Surrogate-model predictions

ZrW2 (100) on a VTc (110) substrate / surrogate r²SCAN+rVV10 / work of separation: 4.94 J/m²